# Values estimated by a neural network for materials that may not exist (not calculations)

Within ML-r²SCAN+rVV10, monolayer GeSe on RhTe2 is found to have a unrelaxed work of separation of 0.4 J/m².

Within ML-r²SCAN+rVV10, monolayer PbI2 on Bi(01-12) is found to have a unrelaxed work of separation of 0.2 J/m².

Within ML-r²SCAN+rVV10, PbI2 monolayer supported on HfSiS is found to have a unrelaxed work of separation of 0.2 J/m².

monolayer h-BN on Sb(01-12) was studied in ML-r²SCAN+rVV10, where its unrelaxed work of separation equals 0.3 J/m².

Within ML-r²SCAN+rVV10, HfSe2 monolayer supported on Mg (10-10) is found to have a unrelaxed work of separation of 0.6 J/m².

PtSe2 monolayer supported on Pd (100) was studied in ML-r²SCAN+rVV10, where its unrelaxed work of separation equals 1.8 J/m².

ZrS3 monolayer supported on Tl (0001) was studied in ML-r²SCAN+rVV10, where its unrelaxed work of separation equals 0.5 J/m².

Within ML-r²SCAN+rVV10, BiOBr monolayer supported on IrTe2 is found to have a unrelaxed work of separation of 0.2 J/m².

MoSe2 monolayer supported on NbC (100) was studied in ML-r²SCAN+rVV10, where its unrelaxed work of separation equals 0.7 J/m².

monolayer SnO on NiAl(110) was studied in ML-r²SCAN+rVV10, where its unrelaxed work of separation equals 1.1 J/m².

Within ML-r²SCAN+rVV10, PtTe2 monolayer supported on Au (100) is found to have a unrelaxed work of separation of 1.1 J/m².

WSe2 monolayer supported on Ni (100) was studied in ML-r²SCAN+rVV10, where its unrelaxed work of separation equals 1.2 J/m².